These calculated values have been blurred a little, so none is exact

At the approximate HSE06 level, lanthanum at a hafnium site beside carbon substituting for oxygen in monoclinic HfO2 (space group P21/c) shows a pair binding energy (C_O(+3) + La_Hf(-1) → C_O–La_Hf(+2)) of 1.46 eV.
According to approximate HSE06, fluorine replacing a nitrogen atom beside a calcium atom occupying a gallium site in wurtzite GaN has an equilibrium binding energy at mid-gap of 2.01 eV.
At the approximate HSE06 level, arsenic in place of one gallium atom paired with an In_Ga substitution in cubic GaAs shows an energy gain upon As_Ga(+2) + In_Ga(0) → As_Ga–In_Ga(+2) of 0.04 eV.
At the approximate HSE06 level, the Ti_Si-N_i pair in 4H-SiC (remark: Ti_Si–N_i can rearrange into a lower defect; N_i can rearrange into a lower defect) shows a stabilization energy of the pair in Ti_Si(0) + N_i(+1) → Ti_Si–N_i(+1) of 0.42 eV.
At the approximate HSE06 level, a complex of Mg on the Zr site and Nb on the Zr site in monoclinic ZrO2 shows a binding energy (positive if they attract) (between neutral defects) of 2.63 eV.
According to approximate HSE06, the 1NN complex of Zr on the Al sublattice with a single C atom replacing O in α-Al2O3 (space group R-3c) (remark: C_O–Zr_Al(+7) has rearranged away from the named sites; C_O–Zr_Al(+7) may not be converged; the host may rearrange around C_O–Zr_Al(+7); C_O(+6) may not be converged) has a Fermi-level-dependent binding energy at the valence band's top of -2.9 eV.
According to approximate HSE06, an O interstitial beside an Al atom occupying a Si site in β-Si3N4 has a binding energy of the complex formed via Al_Si(0) + O_i(0) → Al_Si–O_i(0) of 0.64 eV.
At the approximate HSE06 level, a complex of a single S atom replacing O and the Li_Ga substitutional defect at nearest-neighbour separation in β-Ga2O3 shows a neutral complex dissociation energy of 2.46 eV.
According to approximate HSE06, the Zr_Al-V_N complex in wurtzite AlN (space group P63mc) has a Fermi-level-dependent binding energy at the valence band's top of -1.8 eV.
At the approximate HSE06 level, substitutional boron on the silicon sublattice paired with a lithium interstitial in α-quartz SiO2 shows a binding energy for E_F pinned at mid-gap of 1.83 eV.
According to approximate HSE06, Mg occupying one Hf site next to one Ga atom in place of a host Hf atom in HfZrO4 (space group Pc) (an ordered alloy) (remark: some electrons of Ga_Hf–Mg_Hf(-5) may be the host's own; Ga_Hf–Mg_Hf(-5) may not be converged; the host may rearrange around Ga_Hf–Mg_Hf(-5); some electrons of Ga_Hf(-3) may be the host's own; the host may rearrange around Ga_Hf(-3)) has a reaction energy gain for Ga_Hf(-3) + Mg_Hf(-2) → Ga_Hf–Mg_Hf(-5) of -0.57 eV.
According to approximate HSE06, a Ga atom occupying a Zn site next to S replacing an O atom in B4 ZnO has a binding energy for all-neutral constituents of 0.03 eV.